Surrogate-model predictions

wurtzite beryllium monoxide [No. 186], silicon incorporated on the beryllium sublattice adjacent to fluorine incorporated on the oxygen sublattice; ML-hybrid DFT (HSE06) (remark: shallow levels aren't counted); transition level above valence band (-1/-3): 8.52 eV
ZnTe [F-43m], Y migration by the vacancy mechanism, zinc-blende, on Zn's site, paired with a vacancy of Zn, charge -1; ML-predicted hybrid DFT (HSE06); migration barrier: 1.49 eV